Estimates, from a fitted model

# ML-estimated band gap [electronvolts]; ML-estimated Debye temperature [kelvin]; ML-estimated room-temperature thermal conductivity [W m⁻¹ K⁻¹]; ML-estimated highest optical phonon frequency [cm⁻¹]
Cd7(SrO3)5: 2.52, 327, 2.49, 554
Eu2ZnGe2S6Pd: 2.08, 260, 1.40, 399
AgAl0.9Ga0.1Se2 (I-42d): 2.54, 210, 0.65, 375
ErTe2PO9: 4.22, 348, 1.80, 1062
Mg0.22Mn0.78GeN2: 2.79, 550, 9.6, 816
Cu13Si3MoSe16 (P-43n): 1.38, 241, 1.77, 436
KRe0.98Cl0.02O4 (I4_1/a): 4.52, 214, 2.03, 984
CsAg7Se4: 0.60, 149, 0.208, 205